RbPrSe$_{2}$ (R-3m), Pr self-interstitial (Pr$_{\mathrm{i}}$); ML-r2SCAN+rVV10 with HSE06 band edges (remark: further charges may be stable; 4f levels left out); donor ionization energy (+1/0): 0.09 eV
K$_{2}$LiInAs$_{2}$ (Cmce), Se substituting for As (Se$_{\mathrm{As}}$); ML-DD-RSH-CAM (remark: further charges may be stable); donor ionization energy (+1/0): 0.06 eV
Cd$_{2}$ZnSe$_{2}$S (Cmc2$_{1}$), Al substituting for Zn (Al$_{\mathrm{Zn}}$); ML-r2SCAN+rVV10 with HSE06 band edges (remark: further charges may be stable); donor ionization energy (+1/0): 0.02 eV
Ac$_{9}$Zn$_{3}$Ga$_{3}$S$_{22}$ (P6$_{3}$), Ac-on-Zn antisite defect (Ac$_{\mathrm{Zn}}$); ML-DFT-HSE06 (remark: further charges may be stable); donor ionization energy (+1/0): 0.32 eV
Cd$_{4}$BeS$_{5}$ (I-4), Nd substituting for Cd (Nd$_{\mathrm{Cd}}$); ML-r2SCAN with HSE06 band edges (remark: further charges may be stable; 4f levels left out); donor ionization energy (+1/0): 0.02 eV
ScNbO$_{4}$ (P2/c), W substituting for Nb (W$_{\mathrm{Nb}}$); ML-r2SCAN with HSE06 band edges (remark: further charges may be stable); donor ionization energy (+1/0): 1.15 eV
Ag10Si4O13 (P-1), interstitial H; ML-DD-RSH-CAM (remark: further charges may be stable); donor ionization energy (+1/0): 0.31 eV
BaIn2O4 (P21/c), interstitial H; ML-DD-RSH-CAM (remark: further charges may be stable); donor ionization energy (+1/0): 0.21 eV